{"compound": "CaO(100) covered by TiAl3(001)", "method": "ML-r²SCAN+rVV10 with HSE06 band edges", "remark": "this method failed a lab check", "n-type SBH [eV]": 1.15}
{"compound": "a-B19S16Te65", "method": "ML-r²SCAN+rVV10", "remark": "a learned potential made the glass", "mass per unit volume [g cm⁻³]": 4.73}
{"compound": "RhPt3Bi4", "space_group": "P-3m1", "system": "(10-13) surface", "method": "ML-r2SCAN", "WF [eV]": 4.33}
{"compound": "Ra3PuSe7", "space_group": "Imm2", "method": "ML-r²SCAN+rVV10", "estimated VBM–CBM gap [eV]": 0.50}
{"compound": "Si1−xGex (x = 0.0625)/Al0.6875Ga0.3125As0.6875P0.3125 heterostructure on Si0.5Ge0.5(001)", "method": "ML-HSE06+SOC", "remark": "this method failed a lab check", "valence band lineup (Si0.9375Ge0.0625 measured from Al0.6875Ga0.3125As0.6875P0.3125) [eV]": 0.29}
{"compound": "AgRbBr2", "space_group": "Ibam", "method": "ML-HSEsol", "clamped-ion dielectric permittivity ε(∞)": 3.09}
{"compound": "Hf3Pd4Ge", "space_group": "Im-3m", "method": "ML-PBEsol", "estimated VBM–CBM gap [eV]": 0.00}
{"compound": "GaP/In0.0625Al0.9375Sb on GaSb(001)", "method": "ML-HSE06+SOC", "remark": "this method failed a lab check", "conduction band lineup (In0.0625Al0.9375Sb measured from GaP) [eV]": 1.08}
{"compound": "CsRhF6", "space_group": "P-1", "system": "(001) surface", "method": "ML-r²SCAN+U+rVV10", "ionisation energy [eV]": 7.92}
{"compound": "a-Si0.56Al0.44OxNy (N/(N+O) = 0.24)", "method": "an ML model of a learned potential", "density (d) [g cm⁻³]": 2.69}
{"compound": "Pb2(MoO3)F2", "space_group": "Pmc21", "method": "ML-r2SCAN", "effective hole mass [mₑ]": 2.68}
{"compound": "a-H43La45P12 (density 2.187 g/cm³)", "method": "ML-r²SCAN+rVV10", "remark": "a learned potential made the glass", "energy of formation ΔEf [eV per atom]": -0.88}